At the ML-rev-vdW-DF2 level, BO in R3̄m, no. 166 shows a predicted band gap of 3.27 eV.

At the ML-HSE06 on a learned potential's paths level, Seᵢ migration in RbBaTaSe₄ in P2₁/m, no. 11 (path: the easiest) shows a diffusion barrier of 0.43 eV.